Estimates, from a fitted model

For each compound: ML-estimated formation enthalpy [eV/atom]; ML-estimated highest optical phonon frequency [cm⁻¹]; ML-estimated average atomic volume [Å³ per atom]
Cs₂SiC₂N₂O₄ | -1.64, 1849, 18.81
LaCd₄Al | -0.30, 229, 23.4
Li₃PrSe₃ | -1.71, 343, 21.3
Rb₂YbCl₅ | -2.45, 274, 31.8
NaAgTe | -0.60, 159, 25.6
SrTiSi3O9 | -3.23, 1103, 12.69
Cu₂Ge | -0.03, 243, 13.33
Li₂CuF₄ | -2.65, 634, 10.25
orthorhombic GaClO (space group Pmmn) | -1.89, 736, 17.56
CdTeO₄ | -1.27, 770, 12.72
AuIr₂ | 0.22, 197, 15.05
Ca₃B₂Rh₇ | -0.51, 513, 15.18
Ge₃Rh₂ | -0.47, 279, 15.71
GdCo₀.₉₉Zn₀.₀₁O₂.₉₆₈ | -2.59, 665, 10.54
TmOF | -4.23, 540, 12.67
NiGeF₆ | -2.53, 654, 11.79
Zr₂Ge | -0.84, 267, 19.82
SbBr₅ | -0.47, 270, 36.6
Mg₃P | -0.45, 308, 20.7
SmO₂ | -3.27, 706, 13.38
TbBi₃ | -0.54, 114, 29.3
CsFe(SO₄)₂ | -1.78, 1269, 15.05
La6Hf2Mo2O19 | -3.36, 858, 13.96
Na₂TiO₃ | -2.68, 766, 13.04